Neural-network predictions for real and hypothetical materials (not calculations):

[ML-r2SCAN+rVV10] double perovskite Ba2CaWO6 in Fm-3m, cubic, (210) surface plane: surface energy γ = 1.34 J/m2
[ML-r2SCAN+rVV10] glassy Al2O3-B2O3-Ta2O5-SiO2 (molar ratio 71.4:11.4:7.6:9.5) (remark: a learned potential made the glass): ΔE_form = -3.10 eV per atom
[ML-r²SCAN] Li3In2N3 (lithium indium nitride) in P3m1, trigonal: G-modulus = 62 GPa
[ML-r2SCAN+rVV10] La3YSb4 in Cmmm: formation energy = -1.47 eV per atom
[ML-r²SCAN] BeSiSbP in Cc, monoclinic, neutral beryllium monovacancy, Be-rich: formation enthalpy = 2.55 eV
[ML-r²SCAN] SrVO3/GaAs(110) contact: interface energy = -0.14 J/m2
[ML-DD-RSH-CAM] BaSrZr2O6 (barium strontium zirconium oxide) in Imm2, orthorhombic, carbon dopant on an oxygen site (remark: further charges may be stable): charge-state transition level (0/-) referenced to the VBM = 3.92 eV
[ML-HSE06 + spin-orbit coupling] Al0.5625In0.4375As/In0.3125Al0.3125Ga0.375As heterostructure, (001) orientation, at the in-plane lattice constant of InP (remark: this method failed a lab check): valence band offset ΔEv (positive if lower in In0.3125Al0.3125Ga0.375As) = -0.20 eV
[ML-HSE06 + spin-orbit coupling] In0.0625Al0.9375As0.625Sb0.375/In0.25Al0.75As0.875Sb0.125 on InP(001) (remark: this method failed a lab check): valence band offset ΔEv (positive if lower in In0.25Al0.75As0.875Sb0.125) = 0.15 eV
[ML-r2SCAN+rVV10] CoSi2Bi in P-3, trigonal, (0001) surface plane: surface energy γ = 0.24 J/m2
[ML-r2SCAN+rVV10] V3WS6 (vanadium tungsten sulfide) in P6322, hexagonal, (10-10) surface plane: surface energy γ = 1.50 J/m2
[ML-r²SCAN] amorphous Si57Al28Sc15 oxide (remark: a learned potential made the glass): energy of formation per atom = -3.07 eV per atom
[ML-r²SCAN] Lu-Ni-Co compound LuNiCo4 in Cmcm, orthorhombic, (001) surface plane: work function Φ = 4.04 eV
[ML-r2SCAN+rVV10] BaCa4SnP12 in P42/nmc: predicted energy band gap = 0.71 eV
[ML-DD-RSH-CAM] WS2 in P63/mmc, F on S's site (remark: further charges may be stable): charge-state transition level (0/-) referenced to the VBM = 1.42 eV
[ML-r2SCAN+rVV10] CsKAgSeCl in Cmc21: predicted energy band gap = 0.99 eV
[ML-r²SCAN] Ba2ZrGe3 (barium zirconium germanide) in Fmmm, orthorhombic, (111) surface plane: work function Φ = 2.83 eV
[ML-r²SCAN] stack with Sn oxide between amorphous SiO2 and amorphous HfO2 at a coverage of 10.9×10¹⁴ cations/cm² (remark: a learned potential made the glass; this method failed a lab check; the HfO2 is largely crystalline): threshold voltage shift ΔVth = -0.016 V
[an ML model of a dielectric-dependent hybrid + spin-orbit coupling] SrZrO3/PbHf0.5Ge0.5O3 on NdGaO3(001) (remark: this method failed a lab check): conduction band offset ΔEc (positive if lower in SrZrO3) = -1.51 eV
[ML-r²SCAN] Ru3Ni in contact with a-ZrO2 (remark: a learned potential made the glass): rigid work of separation = 2.05 J/m2
[an ML model of the study of adsorption in HSE06+D4 (starting from r2SCAN's structures)] Mn5Si3 in P63/mcm, (0001) surface: oxygen adsorption energy E_ads at the HSE06-D4 level = -0.90 eV
[ML-r²SCAN] CoZn2Si in P-3m1, neutral Zn vacancy, Zn-rich: formation enthalpy = 0.60 eV
[ML-r²SCAN] Sr-Fe-Cu-Au compound Sr9FeCu2Au9 in Fmm2, orthorhombic: predicted energy band gap = 0.00 eV
[an ML model of the study of a defect (r2SCAN+rVV10, against HSE06's band edges)] CsCa3NdGe3Te8 in P63/mmc, hexagonal, interstitial hydrogen atom (remark: further charges may be stable): defect formation enthalpy at mid-gap EF under the growth conditions most favourable to the defect = 1.40 eV